Properties predicted by machine learning for real and hypothetical materials.

Formula & Space group & Case & Theory & Remark & Result \\
\hline
Ba5Ga2PBr11 & P1 & - & ML-r²SCAN+rVV10 & - & electron effective mass along the c axis 1.1 mₑ \\
SrZnIn2TeAu4 & P-1 & - & ML-r2SCAN & - & imaginary part of the dielectric function at 633 nm 21 \\
Li4RhF7 & C2/m & - & ML-r²SCAN shifted to the HSE06 gap & - & E_onset (direct absorption, α = 10/μm) 6.5 eV \\
Y4Ru3In & P4/mmm & - & ML-r2SCAN & - & bulk modulus B 100 GPa \\
Te2Se2O3 & P-1 & at 300 K & ML-r²SCAN+rVV10 & - & median free path of the heat carriers 16 nm \\
Sc8In2As3Se5S & P-6m2 & - & ML-r²SCAN+rVV10 & - & 700–1350 nm absorption cross section per volume of a sphere in water in the small-particle limit 10 μm²/μm³ \\
BaAl2Sb2O7 & R32 & - & ML-r²SCAN shifted to the HSE06 gap & - & refractive index for 589 nm light polarised normal to the c axis 1.9 \\
Ti2AlC(0001) (P63/mmc)/HfS2(0001) (P-3m1) interface & - & - & ML-r²SCAN+rVV10 with HSE06 band edges & this method failed a lab check & ΦBp 1.6 eV \\